{"formula": "F-43m AlSb(110) on Ama2 Sr2SnS4(100)", "xc": "ML-r²SCAN+rVV10 with HSE06 band edges", "conduction offset (film less substrate) [eV]": 0.04}
{"formula": "cubic AlAs(110) deposited on tetragonal Cu₂ZnSnSe₄(100)", "xc": "ML-r²SCAN+rVV10", "interface dipole [eV]": -0.15}
{"formula": "LaCo₃GeC", "sg": "No. 191", "xc": "ML-DFT (r2SCAN)", "cohesive energy [eV/atom]": 5.17}
{"formula": "Mn₃Ir₂", "sg": "No. 139", "xc": "ML-DFT (r2SCAN)", "highest plasma frequency [eV]": 3.99}
{"formula": "Ti₅Pd₆Sn", "sg": "No. 71", "xc": "ML-DFT (r2SCAN)", "mean sound speed [km/s]": 2.62}
{"formula": "NaSr₃YP₇Cl₇", "sg": "No. 115", "xc": "ML-r²SCAN+rVV10 shifted to the HSE06 gap", "Abbe number": 10.7}
{"formula": "Y₆ZrReGe₈O₂₈", "sg": "No. 1", "xc": "ML-DFT (r2SCAN)", "largest atomic moment [μB]": 1.30}
{"formula": "ScSSi", "sg": "No. 62", "xc": "ML-DFT (r2SCAN)", "elastic constant (C12) [GPa]": 54}
{"formula": "AgZn₂GaS₄", "sg": "No. 121", "xc": "ML-DFT (r2SCAN)", "refractive index": 2.41}
{"formula": "MgHfVN₃", "sg": "No. 11", "xc": "ML-DFT (r2SCAN)", "lowest plasma frequency [eV]": 0.61}
{"formula": "Sr2CeZnO5", "sg": "Cmc21", "xc": "ML-DFT (r2SCAN)", "hole mass (along c) [m_e]": 3.1}
{"formula": "Cu2ReCl6", "sg": "Pnn2", "xc": "ML-r²SCAN+rVV10", "electron mass (along c) [m_e]": 6.5}
{"formula": "Nb₅V₃C₂", "sg": "No. 20", "xc": "ML-DFT (r2SCAN)", "net magnetic moment [μB/atom]": 0.001}
{"formula": "Sc2InIrO8", "sg": "Cmmm", "xc": "ML-DFT (r2SCAN)", "vibrational free energy (1000 K) [meV/atom]": -211}
{"formula": "Bi₇Pd₂Au₂", "sg": "No. 44", "xc": "ML-DFT (r2SCAN)", "least unscreened plasma energy over polarisations [eV]": 3.75}
{"formula": "Cr₃Pt₄", "sg": "No. 71", "xc": "ML-DFT (r2SCAN)", "plasmonic quality −ε1/ε2 at 633 nm": 0.11}